Surrogate-model predictions

## rutile GeO2, Bi(i) migration, charge state +3
ML-r2SCAN meta-GGA results
migration barrier: 1.76 eV

## cuprite Cu2O, Pd(i) migration, charge state 0
ML-predicted r2SCAN meta-GGA results
migration barrier: 0.56 eV

## SiC [P63mc], S migration by the vacancy mechanism, 4H, on C's site, paired with a vacancy of C, charge -2
ML-predicted HSE06 hybrid DFT results
migration barrier: 4.15 eV

## TiN [Fm-3m], W migration by the vacancy mechanism, rock-salt, on N's site, paired with a vacancy of N
estimated r2SCAN meta-GGA results
migration barrier: 4.11 eV